{"compound": "hexagonal Gd₃FeInS₇", "space_group": "P6₃", "method": "ML-r2SCAN and HSE06", "low-frequency dielectric constant": 17.7}
{"compound": "monoclinic SeMn₃(P₂O₇)₂", "space_group": "P2₁/c", "method": "ML-r2SCAN+U and HSE06", "low-frequency dielectric constant": 7.6}